Surrogate-model predictions

crystal & theory & remark & result \\
\hline
Ag(001) on OsB$_{2}$(110) (ruthenium diboride type) & ML-r2SCAN+rVV10 & this method has passed no lab check, and failed one on pairs that react & interfacial cleavage energy 2.46 J m-2 \\
tetragonal CoSn$_{2}$(100) covered by cubic Nb$_{3}$Pt(111) & ML-r2SCAN+rVV10 & - & work of separation (WoS) 3.25 J m-2 \\
P42/mnm MgF2(110) on Pnma SrZnO2(001) & ML-r2SCAN+rVV10 & - & work of separation (WoS) 1.09 J m-2 \\
Al3Sc(111) on Li3PO4(110) (lithiophosphate structure) & ML-r2SCAN+rVV10 & this method failed a lab check: a work of adhesion's change between two substrates & interfacial cleavage energy 0.61 J m-2 \\
P6/mmm ThNi2(10-10) on Fddd Sc2Se3(001) & ML-r2SCAN+rVV10 & this method failed a lab check: work of separation & work of separation (WoS) 1.89 J m-2 \\
tetragonal TiGa$_{3}$(112) covered by fcc Ag(111) & ML-r2SCAN+rVV10 & - & work of separation (WoS) 1.99 J m-2 \\
Cmmm BiTi8O7(010) on I41/amd Sn(100) & ML-r2SCAN+rVV10 & - & work of separation (WoS) 1.12 J m-2 \\
cubic ZnGa$_{2}$O$_{4}$(110) covered by orthorhombic PtGe$_{2}$(110) & ML-r2SCAN+rVV10 & this method failed a lab check: work of separation & work of separation (WoS) 1.43 J m-2 \\
delafossite PtCoO$_{2}$(0001) covered by orthorhombic ScGe(001) & ML-r2SCAN+rVV10 & - & work of separation (WoS) 5.22 J m-2 \\
orthorhombic K$_{2}$Se$_{3}$(110) covered by fcc Pt(100) & ML-r2SCAN+rVV10 & this method failed a lab check: work of separation & work of separation (WoS) 1.81 J m-2 \\
rhombohedral PtTe(0001) covered by cubic LaSn$_{3}$(111) & ML-r2SCAN+rVV10 & - & work of separation (WoS) 1.01 J m-2 \\
cubic ScSe(100) covered by TiSi$_{2}$(111) [Fddd] & ML-r2SCAN+rVV10 & - & work of separation (WoS) 1.21 J m-2 \\
CsCl-type NdHg(111) covered by monoclinic NbTe$_{2}$(20$\bar{1}$) & ML-r2SCAN+rVV10 & - & work of separation (WoS) 1.46 J m-2 \\
hexagonal WSe$_{2}$(0001) covered by hcp Os(0001) & ML-r2SCAN+rVV10 & this method failed a lab check: work of separation & work of separation (WoS) 1.04 J m-2 \\
wurtz-stannite Cu$_{2}$CdSiS$_{4}$(010) covered by TiO$_{2}$(100) [P4$_{2}$/mnm] & ML-r2SCAN+rVV10 & - & work of separation (WoS) 0.28 J m-2 \\
hexagonal Tc(10$\bar{1}$1) covered by hexagonal Pd$_{2}$Si(11$\bar{2}$1) & ML-r2SCAN+rVV10 & - & work of separation (WoS) 4.21 J m-2 \\
cubic SrMg(110) covered by tetragonal MnPd(001) & ML-r2SCAN+rVV10 & - & work of separation (WoS) 2.32 J m-2 \\
double perovskite Ca$_{3}$WO$_{6}$(010) covered by AuCu3-type TmIn$_{3}$(110) & ML-r2SCAN+rVV10 & this method failed a lab check: work of separation & work of separation (WoS) 1.49 J m-2 \\
hexagonal Nb$_{5}$N$_{6}$(10$\bar{1}$0) covered by CsCl-type TmTl(100) & ML-r2SCAN+rVV10 & - & work of separation (WoS) 4.25 J m-2 \\
P21/m MoTe2(001) on Fm-3m Ir(111) & ML-r2SCAN+rVV10 & - & work of separation (WoS) 1.68 J m-2 \\
cubic ScPt(110) covered by hexagonal Zn(0001) & ML-r2SCAN+rVV10 & - & work of separation (WoS) 2.02 J m-2 \\
P-62m TaN(10-10) on P63/mmc BN(0001) & ML-r2SCAN+rVV10 & this method failed a lab check: work of separation & work of separation (WoS) 0.77 J m-2 \\
Y(0001) on Ti-terminated Ti$_{2}$SC(0001) (211 MAX type) & ML-r2SCAN+rVV10 & this method has passed no lab check, and failed one on pairs that react & interfacial cleavage energy 2.91 J m-2 \\
hexagonal LiO(0001) covered by hexagonal Nb$_{4}$AlC$_{3}$(0001) & ML-r2SCAN+rVV10 & this method failed a lab check: work of separation & work of separation (WoS) 9 J m-2 \\
cubic PbSe(100) covered by rhombohedral Ti$_{2}$O$_{3}$(0001) & ML-r2SCAN+rVV10 & this method failed a lab check: work of separation & work of separation (WoS) 1.29 J m-2 \\
cubic V$_{3}$Sn(100) covered by cubic Mo$_{3}$Si(110) & ML-r2SCAN+rVV10 & - & work of separation (WoS) 4.98 J m-2 \\
Im-3m Na(110) on Fm-3m PbS(100) & ML-r2SCAN+rVV10 & this method failed a lab check: work of separation & work of separation (WoS) 0.58 J m-2 \\
rhombohedral KPrS$_{2}$(10$\bar{1}$4) covered by hexagonal TaB$_{2}$(10$\bar{1}$2) & ML-r2SCAN+rVV10 & this method failed a lab check: work of separation & work of separation (WoS) 1.35 J m-2 \\
Ag(111) on Bi$_{2}$O$_{3}$($\bar{1}$01) (bismite type) & ML-r2SCAN+rVV10 & this method failed a lab check: a work of adhesion's change between two substrates & interfacial cleavage energy 0.76 J m-2 \\
tetragonal Ta$_{2}$Ni(101) covered by bcc Li(100) & ML-r2SCAN+rVV10 & - & work of separation (WoS) 2.63 J m-2 \\
Zn(0001) on LaGaO$_{3}$(120) (orthorhombic perovskite type) & ML-r2SCAN+rVV10 & this method failed a lab check: a work of adhesion's change between two substrates & interfacial cleavage energy 0.75 J m-2 \\
Fd-3m LaMg2(100) on P63/mmc Ti(0001) & ML-r2SCAN+rVV10 & - & work of separation (WoS) 2.54 J m-2 \\